# Surrogate-model predictions for materials that may not exist (not calculations)

ML-r2SCAN meta-GGA run on rhombohedral Co-Cr-In compound Co2CrIn (R3c, rhombohedral) finished: highest plasma frequency ωp in any direction = 2.75 eV
ML-r2SCAN shifted to the HSE06 gap run on rhombohedral AuBiO7PTl (R3m, rhombohedral) finished: limiting efficiency of a 0.5-micrometre-thick solar cell based on the direct absorption spectrum = 7.8 %
ML-r2SCAN+rVV10 run on orthorhombic rubidium silver arsenide Rb2AgAs (Cmcm, orthorhombic) finished: estimated smallest direct gap including spin–orbit coupling (SOC) = 1.44 eV
ML-r2SCAN meta-GGA run on tetragonal AsHgIr2Sr2Ti3 (P4/mmm, tetragonal) finished: reflectivity for light of wavelength 650 nm = 46.5 %
ML-r2SCAN, against HSE06's band edges run on tetragonal GdO4Si (I41/amd, tetragonal), interstitial Fe atom finished: energy separation between the deepest defect level and the nearest band edge = 1.61 eV
ML-r2SCAN meta-GGA run on Mg15Ni3Pd2Pt20 (C2/c) finished: unscreened plasma energy of the conduction electrons = 3.83 eV
ML-r2SCAN meta-GGA run on Zr2AlRu5B2 (P4/mbm) finished: average imaginary part of the interband relative permittivity (800–2500 nm) = 28.3
ML-r2SCAN meta-GGA run on orthorhombic magnesium gold germanide Mg2AuGe (Pmmn, orthorhombic) finished: atomisation energy per atom = 3.00 eV atom⁻¹